Properties predicted by machine learning for known or invented materials.

PbI₂ monolayer on a Bi(011̄2) electrode by ML-r²SCAN+rVV10 with HSE06 band edges (remark: this method failed a lab check) → n-type Schottky barrier -0.09 eV
Ba₄Mn₂V₃HgO₁₃ (space group Immm, orthorhombic), (1 0 0) surface plane by ML-r²SCAN+U → ionisation energy 3.92 eV
Ir₁₄RhAg (space group Amm2, orthorhombic) by ML-r2SCAN meta-GGA → plasma energy ħω_p 5.43 eV
CdTe (space group F4̄3m, cubic) by ML-HSE06 hybrid DFT → high-frequency dielectric constant 7.11